Calculated results with some random noise added

1. HZO in Pc, No. 7, Ga atom occupying a Hf lattice site paired with an Y atom occupying a Hf lattice site, modeled as an ordered alloy: approximate HSE06 (remark: some electrons of Ga_Hf–Y_Hf(-4) may be the host's own; the host may rearrange around Ga_Hf–Y_Hf(-4)) (2-/4-) defect level above the top of the valence band 5.41 eV
2. β-gallia, migration of the Hf interstitial, q = +4: approximate r²SCAN (remark: In r2SCAN a form with the displaced host atom further from the guest, or the host further rearranged, lies up to 0.4 eV below the lowest compact form) E<sub>m</sub> along [0 0 1] 1.26 eV
3. 4H-SiC in P63mc, Cl on C's site next to Mg on Si's site: approximate HSE06 (0/-) defect level above the top of the valence band 2.71 eV
4. monoclinic hafnium dioxide in P2<sub>1</sub>/c, No. 14, Mg atom occupying a Hf lattice site paired with a Nb atom occupying a Hf lattice site: approximate HSE06 complex binding energy (energy cost of separating the pair) for neutral pair from neutral constituents 2.45 eV
5. gallium(III) arsenide, Cu atom occupying a Ga lattice site paired with an As-site vacancy: approximate HSE06 (remark: v_As can rearrange into a lower defect) complex binding energy (energy cost of separating the pair) for Cu<sub>Ga</sub><sup>2-</sup> + V<sub>As</sub><sup>+</sup> -> (Cu<sub>Ga</sub>–V<sub>As</sub>)<sup>-</sup> 1.3 eV